{"compound": "Ca2Ag2P4Se3S9", "space_group": "P-31c", "system": "Cl on Se's site", "method": "ML-HSE06 hybrid DFT", "remark": "further charges may be stable", "(0/−1) level relative to the valence band maximum [eV]": 1.2}
{"compound": "GaAs₀.₄₃₇₅Sb₀.₅₆₂₅/Al₀.₂₅Ga₀.₇₅As₀.₆₂₅Sb₀.₃₇₅ heterojunction on AlSb(001)", "method": "ML-HSE06 + SOC", "remark": "this method failed a lab check", "barrier height for electrons going from GaAs₀.₄₃₇₅Sb₀.₅₆₂₅ to Al₀.₂₅Ga₀.₇₅As₀.₆₂₅Sb₀.₃₇₅ [eV]": 0.1}
{"compound": "non-crystalline Fe₀.₅₇Co₀.₂₁Ni₀.₁₁B₀.₁₁", "method": "ML-r2SCAN meta-GGA", "remark": "a learned potential made the glass", "formation energy E_f [eV per atom]": 0.0}
{"compound": "FeCr₃O₈", "space_group": "P2₁, no. 4", "method": "ML-HSE06 hybrid DFT", "high-frequency dielectric constant": 7.4}
{"compound": "ordered K₃Sr₁.₅Ca₀.₅F₇", "space_group": "I4/mmm, no. 139", "method": "ML-r2SCAN meta-GGA", "high-frequency dielectric constant": 1.9}
{"compound": "orthorhombic antiperovskite Ba₃GeO", "method": "ML-r2SCAN meta-GGA", "remark": "without LO-TO splitting", "top zone-centre optical mode [cm^-1]": 299}
{"compound": "Si0.125Ge0.875/Si0.09375Ge0.90625 on Si(001)", "method": "ML-HSE06 + SOC", "remark": "this method failed a lab check", "barrier height for electrons going from Si₀.₁₂₅Ge₀.₈₇₅ to Si₀.₀₉₃₇₅Ge₀.₉₀₆₂₅ [eV]": 0.0}
{"compound": "Sr₁₃In₆GaCu₃Ag₉", "space_group": "R3m, no. 160", "method": "ML-r2SCAN meta-GGA", "unscreened plasma frequency [eV]": 2.3}